Calculated results with some random noise added

Crystal; Symmetry; Case; Functional; Remark; Result
β-Si3N4; -; Hf on Si's site next to interstitial O; approximate HSE06; -; binding energy of the 0 complex 1.39 eV
h-BN; P63/mmc; one O atom in place of a host N atom paired with an empty B lattice site at nearest-neighbour distance; approximate HSE06; v_B can rearrange into a lower defect; neutral complex dissociation energy 6.41 eV
wurtzite GaN; -; extra, interstitial F atom beside substitutional Si on the Ga sublattice; approximate HSE06; F_i can rearrange into a lower defect; binding energy of the complex formed via Si_Ga(+1) + F_i(-1) → Si_Ga–F_i(0) 0.34 eV
4H-SiC; -; Si_C substitution next to an O atom at an interstitial site; approximate HSE06; -; charge-neutral pair binding energy 0.69 eV